# Values estimated by a neural network for possibly hypothetical materials

We ran ML-DFT-r2SCAN on amorphous SiO2/HfO2 with an oxide layer of 50% In and 50% P (remark: a learned potential made the glass; this method failed a lab check; the HfO2 is largely crystalline) and found that its threshold-voltage change (ΔV_TH) is -0.257 V.
We ran ML-DFT-r2SCAN on a-SiO₂/(Ag,Sc)O_x/a-HfO₂ (Ag:Sc = 50:50 in the interlayer) (remark: a learned potential made the glass; this method failed a lab check; the HfO2 is largely crystalline) and found that its threshold-voltage change (ΔV_TH) is -0.736 V.
We ran ML-DFT-r2SCAN on a-SiO₂/(Y,Al)O_x/a-HfO₂ (Y:Al = 75:25 in the interlayer) (remark: a learned potential made the glass; this method failed a lab check; the HfO2 is largely crystalline) and found that its threshold-voltage change (ΔV_TH) is -0.288 V.
When an amorphous SiO₂–HfO₂ dielectric stack whose Dy–Ce–O interlayer contains 3.6×10¹⁴ cations per square centimetre (50% Dy and 50% Ce) is calculated with ML-DFT-r2SCAN (remark: a learned potential made the glass; this method failed a lab check; the HfO2 is largely crystalline), the threshold-voltage change (ΔV_TH) is -0.445 V.
We ran ML-DFT-r2SCAN on a-SiO₂/(Zr,Ce)O_x/a-HfO₂ (Zr:Ce = 75:25 in the interlayer) (remark: a learned potential made the glass; this method failed a lab check; the HfO2 is largely crystalline) and found that its threshold-voltage change (ΔV_TH) is -0.294 V.
We ran ML-DFT-r2SCAN on a-SiO₂/(Al,P)O_x/a-HfO₂ (Al:P = 75:25 in the interlayer) (remark: a learned potential made the glass; this method failed a lab check; the HfO2 is largely crystalline) and found that its threshold-voltage change (ΔV_TH) is 0.055 V.
We ran ML-DFT-r2SCAN on a-SiO₂/(In,Pm)O_x/a-HfO₂ (In:Pm = 75:25 in the interlayer) (remark: a learned potential made the glass; this method failed a lab check; the HfO2 is largely crystalline) and found that its threshold-voltage change (ΔV_TH) is -0.261 V.
When a-SiO₂/(Cs,Mo)O_x/a-HfO₂ (Cs:Mo = 75:25 in the interlayer) is calculated with ML-DFT-r2SCAN (remark: a learned potential made the glass; this method failed a lab check; the HfO2 is largely crystalline), the threshold-voltage change (ΔV_TH) is -1.741 V.